Surrogate-model predictions

zinc blende gallium monophosphide [No. 216], vacancy-mediated Si diffusion on the Ga sublattice, q = -2 / ML-estimated r2SCAN meta-GGA / migration barrier: 2.55 eV